Estimated by a model fitted to DFT

Formula & Space group & System & Method & Result \\
\hline
MgO & Fm-3m & Ga on Mg's site next to interstitial Cr & estimated HSE06 hybrid DFT & association energy (energy cost of separating the pair) for neutral pair from neutral constituents 1.22 eV \\
4H-SiC & No. 186 & F_C-In_Si associate & surrogate HSE06 hybrid DFT & association energy (energy cost of separating the pair) for F_C³⁺ + In_Si⁻ → (F_C–In_Si)²⁺ 2.62 eV \\
GaAs & - & Al_Ga-Cl_As associate & ML-HSE06 hybrid DFT & association energy (energy cost of separating the pair) for Al_Ga⁰ + Cl_As⁰ → (Al_Ga–Cl_As)⁰ 0.36 eV \\
monoclinic ZrO2 & P21/c & Sr on Zr's site next to interstitial Co & estimated HSE06 hybrid DFT & association energy (energy cost of separating the pair) for Sr_Zr²⁻ + Coᵢ⁺ → (Sr_Zr–Coᵢ)⁻ 0.72 eV \\
GaN & - & Mn_Ga-S_N associate & ML-HSE06 hybrid DFT & association energy (energy cost of separating the pair) for neutral pair from neutral constituents 2.45 eV \\
diamond cubic Si & Fd-3m & Ge on Si's site next to interstitial K & ML-estimated HSE06 hybrid DFT & association energy (energy cost of separating the pair) for neutral pair from neutral constituents 0.05 eV \\
monoclinic HfO₂ & No. 14 & W_Hf-Cuᵢ associate & surrogate HSE06 hybrid DFT & association energy (energy cost of separating the pair) for W_Hf⁻ + Cuᵢ⁻ → (W_Hf–Cuᵢ)²⁻ 0.69 eV \\
cubic Sc2O3 & Ia-3 & Sr on Sc's site next to interstitial Li & ML-HSE06 hybrid DFT & association energy (energy cost of separating the pair) for Sr_Sc⁰ + Liᵢ⁺ → (Sr_Sc–Liᵢ)⁺ 0.15 eV \\